Rough figures, taken from calculations and perturbed at random

Formula  Space group  Case  Method  Remark  Result
β-Ga2O3  -  single Cl atom replacing O directly beside Si substituting for Ga  approximate HSE06  -  charge-conserving binding energy for Cl_O(+1) + Si_Ga(+1) → Cl_O–Si_Ga(+2) -1.03 eV
alpha-quartz SiO2  -  complex of phosphorus substituting for silicon and a Zr_Si substitution  approximate HSE06  -  binding energy (positive if they attract) (P_Si(+1) + Zr_Si(0) → P_Si–Zr_Si(+1)) 0.64 eV
litharge-type SnO  -  Y_Sn-H_i pair  approximate HSE06  -  binding energy (positive if they attract) (Fermi level at the valence band's top) 0.17 eV
rutile GeO2  -  Ga_Ge-N_O pair  approximate HSE06  -  binding energy with pair and constituents neutral 0.52 eV
InGaZnO4  P2/m  Si at a site normally held by Ga as a nearest neighbour of a single N atom replacing O, an ordered alloy  approximate HSE06  -  pair binding energy at total charge +1 0.2 eV
Si3N4  P63/m  S(i) in the 0 charge state, β-phase  approximate r2SCAN  -  migration barrier (along [0 0 1]) 1.1 eV
rhombohedral LaAlO3  R-3c  missing aluminum atom paired with a missing oxygen atom  approximate HSE06  the host may rearrange around v_Al–v_O(+3); the host may rearrange around v_Al(+1)  binding energy associated with v_Al(+1) + v_O(+2) → v_Al–v_O(+3) 0.82 eV
hexagonal La2O3  -  P on interstitial sites in charge state -1  approximate r2SCAN  -  migration barrier (within the (0 0 1) plane) 1.43 eV
diamond cubic Si  Fd-3m  1NN complex of substitutional Se on the Si site with Pt occupying one Si site  approximate HSE06  -  binding energy of the +2 complex 1.1 eV
wurtzite GaN  -  Ga vacancy beside Sn on the Ga site  approximate HSE06  -  +1/0 level relative to the VBM 0.98 eV
MgO  Fm-3m  vacancy-mediated Li diffusion, rock-salt, on Mg's site, paired with a vacancy of Mg, charge -3  approximate r2SCAN  The guest and the vacancy have formal charges of one sign, so they may repel, and be kept together only by the definition  kinetic barrier to long-range diffusion (in all three dimensions) 0.74 eV
Hf0.5Zr0.5O2 in hafnia's polar orthorhombic form, with Hf and Zr in alternate (001) planes  -  Ga-on-Hf substitution immediately neighbouring N occupying one O site  approximate HSE06  -  binding energy (positive if they attract) (Ga_Hf(-1) + N_O(+4) → Ga_Hf–N_O(+3)) 2.75 eV
monoclinic HfO2  P21/c  substitutional Zr on the Hf site and the Nb-on-Hf substitution side by side  approximate HSE06  -  binding energy (attraction positive) for Nb_Hf(0) + Zr_Hf(0) → Nb_Hf–Zr_Hf(0) 0.1 eV
zinc-blende GaAs  F-43m  single H interstitial next to one Si atom in place of a host Ga atom  approximate HSE06  -  reaction energy gain for Si_Ga(+1) + H_i(+1) → Si_Ga–H_i(+2) -0.35 eV
rutile TiO2  P42/mnm  nearest-neighbor pair of substitutional niobium on the titanium sublattice and substitutional gallium on the titanium sublattice  approximate HSE06  sensitive to the host's soft mode  ε(0/-1) referenced to the valence band edge 3.11 eV
wurtzite AlN  -  Ca_Al-Zr_Al complex  approximate HSE06  -  binding energy associated with Ca_Al(-1) + Zr_Al(+1) → Ca_Al–Zr_Al(0) 0.32 eV
zinc-blende ZnSe  F-43m  Li at a Zn site paired with N on the Se site  approximate HSE06  -  binding energy (positive if they attract) (Fermi level at mid-gap) -0.76 eV
monoclinic ZrO2  -  C atom occupying an O site next to Ga replacing a Zr atom  approximate HSE06  -  binding energy of the pair in charge state +2 2.19 eV
4H-SiC  P63mc  vacancy on the Si sublattice and an extra O atom between lattice sites on neighbouring sites  approximate HSE06  v_Si–O_i(-2) can rearrange into a lower defect; v_Si–O_i can rearrange into a lower defect  -1/-2 level, VBM-referenced 2.64 eV
CaF2  Fm-3m  one Y atom in place of a host Ca atom next to one Y atom in place of a host Ca atom  approximate HSE06  -  binding energy (positive if they attract) (Y_Ca(+1) + Y_Ca(+1) → Y_Ca–Y_Ca(+2)) -0.38 eV
α-Al2O3  -  first-neighbour pair formed by the Ti-on-Al substitution and the Ga-on-Al substitution  approximate HSE06  -  Fermi-level-dependent binding energy at the valence band's top 0.02 eV
C  -  Ag interstitial in charge state 0, diamond-cubic, unpaired electrons: 3  approximate r2SCAN  If the spin changes on the way, to 1 unpaired electrons, the barrier in r2SCAN could be as low as 4.51 eV; If the spin changes on the way, to 1 unpaired electrons, the barrier in HSE06 could be as low as 4.36 eV  migration enthalpy (in all three dimensions) 6.09 eV
bulk hexagonal BN  -  C_N-Si_B complex  approximate HSE06  -  binding energy (Fermi level at mid-gap) 1.25 eV
ZnTe  F-43m  Ge interstitial in charge state +2, zinc-blende  approximate r2SCAN  -  migration enthalpy (in all three dimensions) 0.85 eV
BAs  F-43m  vacancy-mediated S diffusion, zinc-blende, on As's site, paired with a vacancy of As, charge 0  approximate HSE06  In r2SCAN the search met a form with two or more host atoms on other elements' sites, 4.0 eV under the path's top; The program warned of excitonic_instability at the lowest form or on the highest hop, so an electronic state may not be the lowest; At the highest saddle the closed shell isn't the lowest electronic state  rate-limiting migration barrier (in all three dimensions) 6.56 eV
bixbyite In2O3  -  O monovacancy and C occupying one O site side by side  approximate HSE06  the host may rearrange around C_O–v_O(+4)  transition level above valence band (+4/0) 2.47 eV
zinc-blende InP  -  1NN complex of the P monovacancy with the Si-on-In substitution  approximate HSE06  -  binding energy (positive if they attract) (Si_In(+1) + v_P(+2) → Si_In–v_P(+3)) -0.62 eV
ZrSiO4  I41/amd  first-neighbour pair formed by an empty Si lattice site and a single O vacancy  approximate HSE06  v_O–v_Si can rearrange into a lower defect; v_Si can rearrange into a lower defect  binding energy (positive if they attract) (v_O(+2) + v_Si(-4) → v_O–v_Si(-2)) 5.73 eV
wurtzite ZnO  -  first-neighbour pair formed by Cu occupying one Zn site and the Sn_Zn substitutional defect  approximate HSE06  at or just beyond a band edge in HSE06  ε(+1/0) − E_V 2.82 eV
bixbyite Y2O3  -  nearest-neighbor pair of N on the O site and substitutional Ge on the Y sublattice  approximate HSE06  -  charge-conserving binding energy for Ge_Y(+1) + N_O(-1) → Ge_Y–N_O(0) 1.09 eV